Estimates from a network trained on simulations for possibly hypothetical materials (not first-principles results)

Compound, Symmetry, Method, Predicted band gap [eV]
Al₂Ca₂S₃, "I2₁3, no. 199", ML-HSE, 0.55
CrFeBa₂O₅, "Cmc2₁, no. 36", ML-HSE, 3.35
GaPt₂Ti₂Sb, "I-42d, no. 122", ML-HSE, 1.38
Hf₃Al₅Si₂MoO₁₉, "P1, no. 1", ML-HSE, 3.65
Ca₄SiO₂, "Amm2, no. 38", ML-HSE, 0.56
BaCo₂Si, "P4/mmm, no. 123", ML-HSE, 0.00
GeS, R-3, ML-DD-RSH-CAM with spin-orbit coupling, 1.53
La18SnGe2S15, C2/m, ML-HSE, 0.00
MgPbB₂N₄, "I-42m, no. 121", ML-DD-r2SCANH with spin-orbit coupling, 2.07
TcMo₃Sc₁₇O₃₆, "P1, no. 1", ML-DD-r2SCANH with spin-orbit coupling, 2.24
Sn₂Sr₄Se₉, "Pbam, no. 55", ML-HSE, 1.60
Zr₂Hf₂Y₂Li₁₆O₁₉, "Cm, no. 8", ML-HSE, 5.74